# Properties predicted by machine learning

Formula & Space group & System & Theory & Remark & Ionization potential [eV] \\
\hline
PbSeO4 (110) & P213 & from the bulk band edges & ML-r2SCAN meta-GGA & - & 7.59 \\
Ba2TiO4 (001) & I4/mmm & from the bulk band edges & ML-HSE06 hybrid DFT & - & 4.00 \\
AlClF4 & P21/c & (11-1) surface, from the bulk band edges & ML-HSE06 hybrid DFT & - & 10.35 \\
CsTlGeOSe2 (100) & C2/m & from the bulk band edges & ML-HSE06 hybrid DFT & - & 4.95 \\
Ca4SiTe2 & Cc & (010) surface, from the bulk band edges & ML-r2SCAN+rVV10 & - & 3.75 \\
BaSc2Se4 (201) & Pnma & from the bulk band edges & ML-r2SCAN+rVV10 & - & 5.17 \\
Fe2ScF9 (01-11) & P-3m1 & from the bulk band edges & ML-r2SCAN+U & - & 10.97 \\
Pr2Ta2Pt2Cl2O11 (100) & Fd-3m & from the bulk band edges & ML-r2SCAN meta-GGA & 4f levels left out & 6.12 \\
P2Te3 (011) & P-1 & from the bulk band edges & ML-HSE06 hybrid DFT & - & 5.28 \\
AgMgInF6 (110) & P42nm & from the bulk band edges & ML-r2SCAN meta-GGA & - & 6.98 \\
ordered Mg0.75Zn0.25Se (210) & P-43m & from the bulk band edges & ML-HSE06 hybrid DFT & - & 6.76 \\
CsMnCl3 (211) & Pm-3m & from the bulk band edges & ML-HSE06 hybrid DFT & - & 7.93 \\
LaF3 & Pm-3m & (110) surface, from the bulk band edges & ML-HSE06 hybrid DFT & - & 10.48 \\
CaAl4Sb2O12 & I4/m & (110) surface, from the bulk band edges & ML-r2SCAN meta-GGA & - & 6.82 \\
La3InO6 (100) & Pa-3 & from the bulk band edges & ML-r2SCAN meta-GGA & - & 4.58 \\
K4P2Se6·4H2O (010) & P21/c & from the bulk band edges & ML-HSE06 hybrid DFT & - & 4.81 \\
Li6Si2O7 (100) & P-421m & from the bulk band edges & ML-r2SCAN meta-GGA & - & 5.85 \\
In2Ga2As3P & P21 & (101) surface, from the bulk band edges & ML-HSE06 hybrid DFT & - & 5.23 \\
tuite (Ca3(PO4)2) & - & (10-11) face, from the bulk band edges & ML-HSE06 hybrid DFT & - & 6.04 \\
ScGe2SbO8 (100) & I-4m2 & from the bulk band edges & ML-HSE06 hybrid DFT & - & 9.26 \\
YRhO2Se (110) & Cmc21 & from the bulk band edges & ML-r2SCAN meta-GGA & - & 4.75 \\
BaPt(AsO4)2 & C2/m & (001) surface, from the bulk band edges & ML-r2SCAN meta-GGA & - & 3.73 \\
AgOCN & C2/c & (10-1) surface, from the bulk band edges & ML-r2SCAN meta-GGA & - & 5.99 \\
LuGaO4 & P2/c & (010) surface, from the bulk band edges & ML-HSE06 hybrid DFT & - & 7.99 \\